Estimates, from a fitted model

Columns: ML-estimated volume per atom [Å³]; ML-estimated θ_D [kelvin]; ML-estimated heat conductivity [W m⁻¹ K⁻¹]
Na4Cd2Zr3O10 | 13.2, 438, 2.08
B2H5IN6PbS | 13.7, 212, 1.31
K2HgSe5 | 29, 156, 0.56
CsSi2O6N | 15.2, 341, 1.90
ZrBH9Br3F6 | 14.3, 180, 1.03
TmH3 | 9.1, 426, 7.2
TlAsO2 | 18.6, 185, 1.60
HoPS4 | 23, 270, 2.04
Ce2Cr2C3 | 14.0, 382, 5.3
TcO3Cl | 18.1, 189, 2.50
SmSnCu2 | 18.8, 267, 23.8
SbCO3NF6 | 14.3, 199, 1.18
NiPt3 | 14.1, 284, 61
NaEu | 44, 136, 20.5
Sb9Se14 | 27, 176, 1.00
F5C6SeBr3 | 18.0, 151, 1.13